Estimated by a model fitted to DFT

formula & symmetry & case & theory & remark & result \\
\hline
rock-salt MgO & - & Al on the Mg sublattice adjacent to Y on the Mg sublattice & surrogate HSE06 & shallow levels aren't counted & transition level below conduction band (+2/+1) 0.57 eV \\
bromellite (BeO) & - & yttrium atom occupying a beryllium site paired with a vacancy on the oxygen site & ML-HSE06 & shallow levels aren't counted & 0/-1 transition level relative to the CBM (downward) 2.66 eV \\
cubic BN & - & C on N's site next to Mg on B's site & ML-predicted HSE06 & shallow levels aren't counted & ε(-1/-2) measured down from the conduction band edge 2.86 eV \\
hexagonal La2O3 & P-3m1 & Al on La's site next to Si on La's site & ML-predicted HSE06 & shallow levels aren't counted & distance of the +2/+1 level below the conduction band 4.64 eV \\
rutile SnO2 & P42/mnm & nearest-neighbour pair of Y occupying one Sn site and one Sc atom in place of a host Sn atom & surrogate HSE06 & shallow levels aren't counted & CBM-referenced depth of ε(0/-1) 1.75 eV \\
wurtzite GaN & P63mc & 1NN complex of the La-on-Ga substitution with the P_N substitutional defect & ML-estimated HSE06 & shallow levels aren't counted & +2/+1 transition level relative to the CBM (downward) 2.77 eV \\
2H-WSe2 & - & complex of a Cd_W substitution and a S_Se substitution & estimated HSE06 & shallow levels aren't counted & CBM-referenced depth of ε(-1/-2) 0.69 eV \\
α-quartz SiO2 & P3221 & Al_Si substitution next to Ba substituting for Si & surrogate HSE06 & shallow levels aren't counted & ε(+1/0) measured down from the conduction band edge 6.32 eV \\
bulk 2H-MoS2 & - & nearest-neighbor pair of a titanium atom occupying a molybdenum site and a Br_S substitution & ML-estimated HSE06 & shallow levels aren't counted & depth of the 0/-1 level below the CBM 1.26 eV \\
monoclinic ZrO2 & - & barium at a zirconium site next to a niobium atom occupying a zirconium site & ML-predicted HSE06 & shallow levels aren't counted & +2/+1 transition level relative to the CBM (downward) 4.67 eV \\
zinc-blende GaAs & - & complex of a N_As substitution and Nb on the Ga site & estimated HSE06 & shallow levels aren't counted & +1/0 level below the conduction band minimum 0.91 eV \\
β-Ga2O3 & - & Br on O's site next to interstitial O & surrogate HSE06 & shallow levels aren't counted & +1/-1 level below the conduction band minimum 1.66 eV \\
beta-Si3N4 & - & Li_Si-Na_Si complex & estimated HSE06 & shallow levels aren't counted & transition level below conduction band (-5/-6) 1.98 eV \\
diamond cubic Si & Fd-3m & Sc_Si-Sn_Si complex & ML-HSE06 & shallow levels aren't counted & 0/-1 thermodynamic level below the CBM 0.66 eV \\
zinc-blende ZnS & - & lanthanum on the zinc site beside substitutional indium on the zinc sublattice & ML-predicted HSE06 & shallow levels aren't counted & ε(+2/+1) measured down from the conduction band edge 0.58 eV \\
4H-SiC & P63mc & 1NN complex of substitutional Y on the Si site with the Cr-on-Si substitution & surrogate HSE06 & shallow levels aren't counted & transition level below conduction band (-1/-2) 0.34 eV \\
InGaZnO4 & P2/m & Zr on In's site next to interstitial In, an ordered alloy & estimated HSE06 & shallow levels aren't counted & ε(+4/+2) measured down from the conduction band edge 0.86 eV \\
wurtzite ZnO & - & Be at an interstitial site directly beside an interstitial Co atom & surrogate HSE06 & shallow levels aren't counted & +4/+3 transition level relative to the CBM (downward) 1.89 eV \\
tetragonal SrTiO3 & - & Ga on the Sr sublattice in the first coordination shell of Mo occupying one Sr site & ML-estimated HSE06 & shallow levels aren't counted & +4/+3 thermodynamic level below the CBM 1.8 eV \\
α-Al2O3 & - & complex of Li on the Al site and an O atom at an interstitial site & estimated HSE06 & shallow levels aren't counted & transition level below conduction band (-2/-4) 3.09 eV \\
monoclinic HfO2 & P21/c & tellurium at an oxygen site next to a vacant oxygen site & ML-predicted HSE06 & shallow levels aren't counted & -1/-2 thermodynamic level below the CBM 0.43 eV \\
C & Fd-3m & C interstitial paired with interstitial N & surrogate HSE06 & shallow levels aren't counted & 0/-1 thermodynamic level below the CBM 1.65 eV \\
HfZrO4 & Pc & substitutional C on the O site paired with Zn at a site normally held by Hf at nearest-neighbour distance, an ordered alloy & estimated HSE06 & shallow levels aren't counted & charge transition level (+2/0) below the conduction band minimum 2.08 eV \\
ceria (CeO2) & Fm-3m & substitutional Li on the Ce sublattice paired with a Cu_i interstitial & ML-predicted HSE06 & shallow levels aren't counted & -1/-2 level below the conduction band minimum 1.02 eV \\
diamond-cubic Ge & Fd-3m & As_Ge-Au_Ge pair & ML-HSE06 & shallow levels aren't counted & -1/-2 thermodynamic level below the CBM 0.04 eV \\
cubic Sc2O3 & Ia-3 & one Fe atom in an interstitial position immediately neighbouring the Cu-on-Sc substitution & ML-predicted HSE06 & shallow levels aren't counted & -1/-2 thermodynamic level below the CBM 0.91 eV \\
anatase (TiO2) & - & one Li atom in place of a host Ti atom directly beside a single Li interstitial & estimated HSE06 & shallow levels aren't counted & +1/0 thermodynamic level below the CBM 2.47 eV \\
bixbyite In2O3 & - & complex of Nb at an In site and Sb substituting for In & ML-HSE06 & shallow levels aren't counted & E_C − ε(+4/+3) 0.29 eV \\
fluorite CaF2 & - & sodium atom occupying a calcium site next to tin on the calcium site & ML-HSE06 & shallow levels aren't counted & ε(-2/-3) measured down from the conduction band edge 0.69 eV \\
zinc-blende GaP & F-43m & substitutional Be on the Ga sublattice paired with an O atom occupying a P site & estimated HSE06 & shallow levels aren't counted & 0/-2 thermodynamic level below the CBM 0.37 eV \\
sinoite (Si2N2O) & - & C on O's site next to Cl on N's site & ML-predicted HSE06 & shallow levels aren't counted & E_C − ε(+2/+1) 5.31 eV \\